Estimates, from a fitted model

compound | ML-estimated coefficient of thermal conductivity [W/(cm K)]
Mg<sub>10</sub>Ag<sub>3</sub>PSe<sub>2</sub>S<sub>11</sub>, 0.0095
Fe<sub>2</sub>Sb<sub>11</sub>Te<sub>5</sub>, 0.0092
FeI3, 0.0111
BaIn<sub>2</sub>GeS<sub>6</sub>, 0.0082
Zr<sub>0.37</sub>Nb<sub>0.75</sub>Ir<sub>0.98</sub>Sb<sub>0.9</sub>, 0.057
BaHfF6, 0.0208
FeSn0.02Ge0.98, 0.0311
Ba<sub>9</sub>Y<sub>2</sub>Ni<sub>2</sub>B<sub>6</sub>O<sub>23</sub>, 0.0207
GeSbInSe<sub>4</sub>, 0.0064
La<sub>2</sub>Ag<sub>4</sub>Se<sub>4</sub>S, 0.00446
TiP2NCl12, 0.0105
HgSbS<sub>2</sub>, 0.0099
Nb<sub>0.8</sub>Mn<sub>0.2</sub>O<sub>2</sub> (P4<sub>2</sub>/mnm), 0.0253
TlCr<sub>1.24</sub>Ge<sub>0.76</sub>S<sub>4</sub>, 0.0104
Ca<sub>2.958</sub>Mn<sub>0.003</sub>Fe<sub>0.099</sub>Al<sub>1.7848</sub>La<sub>0.1552</sub>Ti<sub>3</sub>O<sub>12</sub>, 0.0313
YbSe<sub>2</sub>Pb<sub>2</sub>, 0.0163
Nd<sub>2</sub>Ge<sub>2</sub>O<sub>7</sub> (neodymium pyrogermanate), 0.0221
CsBiO<sub>2</sub>, 0.0110
K<sub>7</sub>In<sub>3</sub>P<sub>6</sub>, 0.0148
Zn<sub>0.94</sub>Cd<sub>0.06</sub>Te, 0.060
Nd<sub>6</sub>ZnSi<sub>6</sub>SeO<sub>25</sub>, 0.0213
KGdW<sub>3</sub>Se<sub>10</sub>, 0.0132
Ba0.75Ca0.25CO3, 0.0139
Ba<sub>5</sub>Al<sub>2</sub>Sb<sub>6</sub>, 0.0092
LaSeBr (Pnma), 0.0101
LiCe<sub>3</sub>DySe<sub>3</sub>O<sub>5</sub>, 0.0292
As<sub>1.9</sub>Sb<sub>0.1</sub>S<sub>3</sub>, 0.0138
In<sub>1.86</sub>Zn<sub>0.14</sub>O<sub>3</sub> (Ia-3), 0.080
Y(AgS)<sub>3</sub>, 0.0056
RbSbO<sub>2</sub>, 0.0155
TbLaO3, 0.0217
YCoSb, 0.0245